A fitted model's guesses for materials that may not exist (not simulated directly)

We ran ML-r2SCAN on Ca2LaTaN4 in P2/m and found that its hole mass is 0.6 m_e.
When CsHgRhCl6 in P312 is calculated with ML-r²SCAN+rVV10, the hole mass is 11 m_e.
When K5RbAcCo8O16 in P-1 is calculated with ML-r²SCAN+U, the hole mass is 13 m_e.
We ran ML-r2SCAN on BCsF4 in Pmm2 and found that its hole mass is 21 m_e.